Machine-learning estimates for known or invented materials (not calculations).

formula & theory & remark & electron injection barrier [eV] \\
\hline
P4/mmm MnGa(001) on I41/a CaWO4(001) & ML-r²SCAN+rVV10 with HSE06 band edges & this method failed a lab check & 0.87 \\